# ML estimates for real and hypothetical materials (not first-principles results)

compound	space group	system	method	remark	(+/0) level relative to the valence band maximum [eV]
SrHfSnS5	P21/m	interstitial Sr	ML-HSE	further charges may be stable	1.41
GaN	F-43m	Si on N's site	ML-r2SCAN with HSE06 band edges	further charges may be stable	1.38
VAcBe2N4	Pmn2_1, orthorhombic	Vac_N	ML-HSE	further charges may be stable	2.21
Mo4ThRb4O16	C2/c, monoclinic	O_i	ML-r2SCAN with HSE06 band edges	further charges may be stable	1.46
GaTeCl	Pnnm, orthorhombic	Si_Ga	ML-r2SCAN+rVV10 with HSE06 band edges	further charges may be stable	2.11
cubic diamond (C)	-	Cu_i	ML-r2SCAN with HSE06 band edges	further charges may be stable	3.45
NaCa2Ge3O9H	P-1, triclinic	O_i	ML-r2SCAN with HSE06 band edges	further charges may be stable	1.41
Ca6SeS5	C2/m, monoclinic	V_Se	ML-HSE	further charges may be stable	2.72